Neural-network predictions for possibly hypothetical materials

a film of ZrTe2(0001) [P-3m1] on MgGeO3(110) [C2/c] was studied in ML-r2SCAN+rVV10 with HSE06 band edges (remark: this method failed a lab check), where its electron barrier equals 1.47 eV.

Within ML-r2SCAN+rVV10 with HSE06 band edges, a film of LaMg3(100) [Fm-3m] on KH(100) [Fm-3m] (remark: this method failed a lab check) is found to have an electron barrier of 0.74 eV.

a film of Bi2Ir2O7(100) [Fd-3m] on HfO2(100) [Pca21] was studied in ML-r2SCAN+rVV10 with HSE06 band edges (remark: this method failed a lab check), where its electron barrier equals 2.93 eV.

a film of VRh3(100) [Pm-3m] on NdOCl(001) [P4/nmm] was studied in ML-r2SCAN+rVV10 with HSE06 band edges (remark: this method failed a lab check; 4f levels left out), where its electron barrier equals 2.00 eV.

a film of Cu(111) [Fm-3m] on LaGaO3(100) [Pnma] was studied in ML-r2SCAN+rVV10 with HSE06 band edges (remark: this method failed a lab check), where its electron barrier equals 1.93 eV.

Cmcm Hf3AlN(021) on Fm-3m SnS(110) was studied in ML-r2SCAN+rVV10 with HSE06 band edges (remark: this method failed a lab check), where its electron barrier equals 0.26 eV.

Within ML-r2SCAN+rVV10 with HSE06 band edges, a film of ZrTe3(001) [P21/m] on TaON(111) [P21/c] (remark: this method failed a lab check) is found to have an electron barrier of 1.07 eV.

P21/m HfTe3(001) on I-43d Bi4Si3O12(110) was studied in ML-r2SCAN+rVV10 with HSE06 band edges (remark: this method failed a lab check), where its electron barrier equals 2.43 eV.